AlF3 (10-14)/MgAl2C2 (0001) stack / ML-r²SCAN+rVV10 with HSE06 band edges / valence band offset (AlF3 relative to MgAl2C2) -7.00 eV
P-3m1 MgBr2(0001) on P63/mmc BaAgP(10-12) / ML-r²SCAN+rVV10 with HSE06 band edges / valence band offset (MgBr2 relative to BaAgP) -4.94 eV
Mg2SiO4 (101)/cubic GeTe (100) stack / ML-r²SCAN+rVV10 with HSE06 band edges / valence band offset (Mg2SiO4 relative to GeTe) -3.51 eV
KN3 (001)/CaCl2 (110) stack, lattice match 2 / ML-r²SCAN+rVV10 with HSE06 band edges / valence band offset (KN3 relative to CaCl2) 1.43 eV
cubic Pr2O3 (110)/cubic Sn (100) stack / ML-r²SCAN+rVV10 with HSE06 band edges (remark: 4f levels left out) / valence band offset (Pr2O3 relative to Sn) -3.18 eV
SrF2 (110)/YCuS2 (100) stack / ML-r²SCAN+rVV10 with HSE06 band edges / valence band offset (SrF2 relative to YCuS2) -4.91 eV
WO3 (001)/BaTe (100) stack / ML-r²SCAN+rVV10 with HSE06 band edges / valence band offset (WO3 relative to BaTe) -2.31 eV
Cu2CdGeTe4 (001)/ZnO2H2 (101) stack / ML-r²SCAN+rVV10 with HSE06 band edges / valence band offset (Cu2CdGeTe4 relative to ZnO2H2) 3.00 eV
Pnma SrGd2O4(001) on F-43m GaSb(110) / ML-r²SCAN+rVV10 with HSE06 band edges (remark: 4f levels left out) / valence band offset (SrGd2O4 relative to GaSb) -2.90 eV
ε-GaSe (0001)/trigonal SiO2 (10-10) stack / ML-r²SCAN+rVV10 with HSE06 band edges / valence band offset (GaSe relative to SiO2) 3.74 eV
Th3N4 (0001)/TiNiSn (110) stack / ML-r²SCAN+rVV10 with HSE06 band edges / valence band offset (Th3N4 relative to TiNiSn) -0.94 eV
Cu3NbSe4 (100)/Ba2PdF6 (100) stack / ML-r²SCAN+rVV10 with HSE06 band edges / valence band offset (Cu3NbSe4 relative to Ba2PdF6) 2.08 eV
Immm LiC(112) on R-3 NiTiO3(10-11) / ML-r²SCAN+rVV10 with HSE06 band edges / valence band offset (LiC relative to NiTiO3) -0.15 eV
MgBr2 (0001)/AlGaAs2 (100) [zincblende (110)] stack / ML-r²SCAN+rVV10 with HSE06 band edges / valence band offset (MgBr2 relative to AlGaAs2) -2.64 eV
Te2O5 (10-1)/ZnAs (100) stack / ML-r²SCAN+rVV10 with HSE06 band edges / valence band offset (Te2O5 relative to ZnAs) -2.71 eV
P63/mmc CuScO2(11-20) on P-4m2 Ga2AsP(100) [zincblende (110)] / ML-r²SCAN+rVV10 with HSE06 band edges / valence band offset (CuScO2 relative to Ga2AsP) -1.06 eV